IrZn on Al2O3, with 7 interfacial O atoms per nm² | ML-r2SCAN meta-GGA (remark: a learned potential made the glass; this method failed a lab check) | effective metal work function: 5.32 eV
Tb9B3Te6SO39 (I4mm) | ML-r2SCAN meta-GGA | static εr: 12.8
HfTiSO7 (P21/m) | ML-G0W0 with spin-orbit coupling | predicted band gap: 5.25 eV
(010)-oriented HfS2Ag2 surface (Cmmm) | ML-DFT (PBEsol) | E_vac − EF: 4.49 eV
a-HfBON (22.6 at.% Hf, 16.3 at.% B, 44 at.% O and 17.1 at.% N) | ML-r2SCAN with HSE06's shift (remark: a learned potential made the glass; this method failed a lab check) | predicted optical band gap (Tauc): 4.12 eV
CsAlBiSb3 (Pnma) | ML-r2SCAN+rVV10 | modulus of elasticity in shear: 14.1 GPa
Ag2Ga2OS3 (C2), Ag and Ga on each other's sites, charge: 0 | ML-r2SCAN meta-GGA | close anti-site pair energy: 1.80 eV
InGa4P5 (Imm2), (100) surface | ML-r2SCAN meta-GGA | E_surf: 0.83 J/m^2
Ca2GeO4 (Pbam), (601) surface | ML-r2SCAN meta-GGA | E_surf: 0.92 J/m^2
a-S-Se-Si-Te (12 at.% Se, 7 at.% Si and 7 at.% Te, balance S) | an ML model of a learned potential | density: 2.50 g/cm^3
Co2B3Ir7 (Fmmm) | ML-r2SCAN meta-GGA | predicted band gap: 0.00 eV
LaAuLi2 (Cmcm) | ML-r2SCAN meta-GGA | predicted band gap: 0.00 eV
molybdenum sulfide selenide (P-6m2), F replacing Se | ML-DD-RSH-CAM (remark: further charges may be stable) | (+1/0) level relative to the valence band maximum: 0.66 eV
BaDy2CuO5 (P2/c) | ML-r2SCAN meta-GGA | incompressibility: 135 GPa
MoSe3Sn2 (P4/mmm) | ML-r2SCAN meta-GGA | plasma energy ħω_p: 3.09 eV
BaZnF4 (010) [Cmc21]/CsAgO (110) [I4/m] stack | ML-r2SCAN+rVV10 with HSE06 band edges | valence band offset ΔEv (positive if lower in CsAgO): -4.11 eV
1L WS2 supported on Y (0001) | ML-r2SCAN+rVV10 | unrelaxed work of adhesion: 1.77 J/m^2
MgHf3Zn4 (Pmmm) | ML-r2SCAN meta-GGA | E_form: -0.18 eV atom⁻¹
Mg3O2F2 (R-3m) | ML-r2SCAN meta-GGA | E_form: -3.27 eV atom⁻¹
Dy5Ti9S15 (C2/c) | ML-HSE06 hybrid DFT (remark: 4f levels left out) | predicted band gap: 0.14 eV
YMg3Bi3 (R-3), native Mg interstitial | ML-r2SCAN+rVV10 with HSE06 band edges (remark: further charges may be stable) | (+1/0) level relative to the valence band maximum: 0.85 eV
crystalline NbZnC2 on Al2O3, with 4.5 interfacial O atoms per nm² | ML-r2SCAN meta-GGA (remark: a learned potential made the glass; this method failed a lab check) | effective metal work function: 4.24 eV
Cd(0001) on SiO2(101) (α-cristobalite structure) | ML-r2SCAN+rVV10 with HSE06 band edges | barrier height ΦBn: 3.33 eV
La2CdS4 (Fd-3m) | ML-TASK | predicted band gap: 2.35 eV